Predictions of a model fitted to DFT for real and hypothetical materials:

## Al$_{12}$As$_{15}$In$_{8}$Sb$_{5}$(001) slab in P2$_{1}$/m, #11
ML-r2SCAN+rVV10 results
IP: 4.84 eV